Please note that all values here are machine-learned estimates of the indicated method's results, not actual calculations or measurements. Some random noise has been added.

If surrogate HSE06 is used for a defect pair in germanium with H occupying one Ge site next to the Mn_Ge substitutional defect, the resulting complex binding energy (sum of the two neutral formation energies minus that of the neutral pair) is 1.2 eV.
The surrogate HSE06 result for the stepwise interstitial binding energy of the defect in Ge (Fd-3m) made by adding interstitial Pt to the vacancy-dopant cluster Al2V (remark: all defects neutral) is 3.9 eV.
Entry for Al on the Ge sublattice and the Br_Si substitutional defect in adjacent positions in the SiGe, ordered as zinc blende (the real alloy is random) lattice (remark: all defects neutral): surrogate HSE06 binding energy = 2.0 eV.
With exchange and correlation described by surrogate HSE06, the interstitial detachment energy (cost of moving the added interstitial far from the cluster, all species neutral) for a single As4V defect in silicon with an interstitial Sc atom attached is 2.4 eV.
Method: surrogate HSE06; property: binding energy (drop in energy from two distant neutral defects to one neutral pair); structure: SiGe containing substitutional Be on the Si site and the O-on-Ge substitution as nearest neighbours; value: 2.2 eV.
Estimated neutral binding energy (referenced to the two isolated neutral defects, positive if pairing is favoured) for a complex of one Pt atom in an interstitial position and interstitial N at nearest-neighbour separation in silicon (surrogate HSE06): about 1.8 eV.
For the Ta-on-Ge substitution immediately neighbouring an extra vanadium atom between lattice sites in SiGe, ordered as zinc blende (the real alloy is random), the surrogate HSE06 pair binding strength (energy by which the neutral pair lies below its separate neutral constituents) is 1.21 eV.
The stepwise interstitial binding energy that surrogate HSE06 assigns to a vacancy decorated with three S on adjacent substitutional sites in Si (Fd-3m) after capturing Zr at an interstitial site (remark: all defects neutral) is 2.7 eV.
The defect-pair binding energy that surrogate HSE06 assigns to Pd occupying one Ge site and a single Ge vacancy in adjacent positions in the SiGe, ordered as zinc blende (the real alloy is random) lattice (remark: all defects neutral) is about 2.01 eV.
Using surrogate HSE06, we find that the pair binding energy (energy of the isolated neutral defects minus that of the neutral pair) for the first-neighbour pair formed by one Fe atom in an interstitial position and substitutional As on the Si site in SiGe, ordered as zinc blende (the real alloy is random) is 0.22 eV.
Based on surrogate HSE06, the binding energy (energy released when two neutral defects form a neutral pair) for a defect pair in Ge (Fd-3m) with Bi on the Ge sublattice next to Co substituting for Ge is estimated at 1.3 eV.
For a cluster of four Bi substituted next to a vacancy in silicon, we find the surrogate HSE06 total neutral-cluster binding energy to be 6.86 eV.
